# Estimates from a network trained on simulations for materials that may not exist

compound & theory & remark & electron barrier [eV] \\
\hline
a-Be$_{0.8}$Hf$_{0.2}$O$_{1.2}$/Ge insulator-semiconductor interface & ML-r²SCAN with hybrid band edges & a learned potential made the glass; this method failed a lab check & 3.53 \\
amorphous Si0.9Y0.1N1.3 on Si & ML-r²SCAN with hybrid band edges & a learned potential made the glass; this method failed a lab check & 1.50 \\